Neural-network predictions for materials that may not exist (not simulated directly)

Compound  Symmetry  Case  Method  Remark  Result
Sr9Bi2Te6 (strontium bismuth telluride)  P-3m1  -  ML-r²SCAN and r²SCAN+rVV10  -  static dielectric constant 12.5
InGaAs2(001) covered by BaSi6  -  -  ML-r2SCAN  -  interface energy -0.72 J/m²
amorphous W-Si-Al (47 at.% Si and 5 at.% Al, balance W)  -  -  ML-r2SCAN  a learned potential made the glass; the modulus is about 15% above a fully relaxed glass's  Young's modulus 209 GPa
Na-Mo-Zr compound NaMoZr2  P6_3mc  -  ML-r²SCAN+U  -  bulk modulus 48.3 GPa
Pa2GeO6  P2_1/m  -  ML-r²SCAN+rVV10  -  hole mass 1.97 m_e
Cmc21 Sr2Nb2O7(010) on Fd-3m Ge(110)  -  -  ML-r²SCAN+rVV10 with HSE06 band edges  -  valence offset (film less substrate) -4.07 eV
Hf-Cr-Ga-Bi compound HfCr6Ga2Bi4  P6/mmm  -  ML-r2SCAN  -  formation energy 0.05 eV per atom
Cs2MoO2F4  Cmc21  -  ML-HSE06  -  predicted band gap 5.27 eV
TaPd3Pt4  I4/mmm  (001) surface  an ML model of the study of adsorption in HSE06+D4 (starting from r²SCAN+rVV10's structures)  -  adsorption energy of O by HSE06+D4 1.36 eV
amorphous La75Hf16Ti9 oxide  -  -  ML-r²SCAN+rVV10  a learned potential made the glass  formation energy -3.71 eV/atom
Ba-Co-Ni compound Ba4CoNi2  R-3m  -  ML-r2SCAN  -  shear modulus 5.8 GPa
Ga5As4P  I-4  -  ML-r²SCAN+rVV10  -  hole mass 0.38 m_e
Ti3TlO  Cmcm  -  ML-r2SCAN  -  formation energy -1.14 eV per atom
LaCo2C2 (lanthanum cobalt carbide)  I4/mmm  carbon–cobalt anti-site defect pair, charge: 0  ML-r2SCAN  -  energy to exchange two nearby atoms 3.88 eV
defect chalcopyrite In2ZnSe4  -  V_Zn migration, ion charge: 2, path: the easiest  ML-HSE06 on a learned potential's paths  -  migration barrier 1.46 eV
A15 W(111) grown on hexagonal CaIn2P2(0001)  -  -  ML-r²SCAN+rVV10  this method failed a lab check  work of separation 3.41 J/m²